Machine-learning estimates, not calculations

ML-HSE06 hybrid DFT run on 3C-CSi (space group F-43m), nitrogen–phosphorus complex (N_{i}–P_{Si}) (remark: shallow levels aren't counted) finished: transition level ε(+2/+1) measured down from the CBM = 1.93 eV
estimated HSE06 hybrid DFT run on polar orthorhombic HfO2 (space group Pca21), lutetium–aluminum complex (LuHf–AlHf) (remark: shallow levels aren't counted) finished: transition level ε(+1/0) measured down from the CBM = 5.58 eV